Properties predicted by machine learning for possibly hypothetical materials (not calculations):

ordered La3Al0.5Ga0.5SnSe7 (P6_3) by ML-r2SCAN+rVV10 => isotopically pure average lattice thermal conductivity at room temperature (r2SCAN, BTE) 0.8 W/mK
Rb2NaInAs2 (Ibam), at 300 K by ML-DFT (r2SCAN) => lattice thermal conductivity without isotope scattering 1.3 W/mK
Pb5Bi2S8 (Cmcm), at 300 K by ML-r2SCAN+rVV10 => lattice thermal conductivity without isotope scattering 0.9 W/mK
Ca2FeAuO5 (Cmc2_1), at 300 K by ML-r2SCAN+U => lattice thermal conductivity without isotope scattering 3 W/mK
ordered Mg0.5Hg0.25Zn0.25S (I-42m) by ML-DFT (r2SCAN) => isotopically pure average lattice thermal conductivity at room temperature (r2SCAN, BTE) 4 W/mK
Rb3Er2Cl9 (R-3c), at 300 K by ML-r2SCAN+rVV10 => lattice thermal conductivity without isotope scattering 0.4 W/mK
CoInAlTe2Se2 (P1), at 300 K by ML-r2SCAN+rVV10 => lattice thermal conductivity without isotope scattering 5 W/mK
Co2Ge3Se3 (R-3), at 300 K by ML-DFT (r2SCAN) => lattice thermal conductivity without isotope scattering 10 W/mK
Ca2GaGeN (P2_1/m) by ML-r2SCAN+rVV10 => isotopically pure average lattice thermal conductivity at room temperature (r2SCAN, BTE) 4 W/mK
Ba2CuGeF12 (P-1), at 300 K by ML-r2SCAN+U => lattice thermal conductivity without isotope scattering 1.1 W/mK
BiZnPO (R-3m), at 300 K by ML-DFT (r2SCAN) => lattice thermal conductivity without isotope scattering 3.2 W/mK
YbMnO4 (I41/amd), at 300 K by ML-r2SCAN+U => lattice thermal conductivity without isotope scattering 6 W/mK
Mg3Ta4In2GeN12 (P-1), temperature: 300 by ML-DFT (r2SCAN) => isotopically pure average lattice thermal conductivity at room temperature (r2SCAN, BTE) 7 W/mK
CaGe4Se5 (P1) by ML-r2SCAN+rVV10 => isotopically pure average lattice thermal conductivity at room temperature (r2SCAN, BTE) 1.5 W/mK
PdThSe2 (P2_1/c) by ML-r2SCAN+rVV10 => isotopically pure average lattice thermal conductivity at room temperature (r2SCAN, BTE) 1.1 W/mK
LuAl3O6 (Iba2) by ML-DFT (r2SCAN) => isotopically pure average lattice thermal conductivity at room temperature (r2SCAN, BTE) 7 W/mK
NaAc2TaO6 (P2_1/c), at 300 K by ML-DFT (r2SCAN) => lattice thermal conductivity without isotope scattering 2.1 W/mK
Ba2MgZn2HgO6 (P4/mmm), at 300 K by ML-DFT (r2SCAN) => lattice thermal conductivity without isotope scattering 2.7 W/mK
orthorhombic zinc chloride, at 300 K by ML-r2SCAN+rVV10 => lattice thermal conductivity without isotope scattering 0.9 W/mK
TlAlP2S7 (C2) by ML-DFT (r2SCAN) => isotopically pure average lattice thermal conductivity at room temperature (r2SCAN, BTE) 0.6 W/mK
Li5MnO4 (P-1), at 300 K by ML-r2SCAN+U => lattice thermal conductivity without isotope scattering 5 W/mK
ZnPd3O7 (R-3), at 300 K by ML-r2SCAN+U => lattice thermal conductivity without isotope scattering 43 W/mK
Ti3Cd9In6Si2As24 (P2_1) by ML-r2SCAN+rVV10 => isotopically pure average lattice thermal conductivity at room temperature (r2SCAN, BTE) 2.3 W/mK
K4TiO4 (P-42_1c), at 300 K by ML-DFT (r2SCAN) => lattice thermal conductivity without isotope scattering 1.1 W/mK